{"compound": "Ba2EuNbO6", "space_group": "Fm-3m", "method": "ML-DFT-r2SCAN", "mean electron mass [m_e]": 7}
{"compound": "tetragonal PbNi4S5", "space_group": "I-4m2, no. 119", "method": "ML-DFT-r2SCAN", "predicted band gap [eV]": 0.0}